Surrogate-model predictions

According to surrogate HSE06, the 1NN complex of interstitial Co with substitutional Mg on the Hf site in monoclinic HfO2 (remark: shallow levels aren't counted) has a position of the -1/-2 level above the VBM of 4.62 eV.